Estimates, from a fitted model

# ML-estimated band gap [eV]; ML-estimated microhardness [GPa]
Bi2 Br1 La1 O4 = 2.22 2.9
Zr0.28Ti0.72S3 = 1.20 3.1
AgY0.98Sn0.02O2 = 3.77 4.6
KInP2O0.3S6.7 = 2.82 1.7
Cu1 Li1 O4 P1 = 3.29 6.9
W0.8Mo1.2O7 = 2.50 4.3
EuMg1.4Cd0.6As2 = 1.05 3.8
Cl1 Dy1 Te1 = 1.96 1.9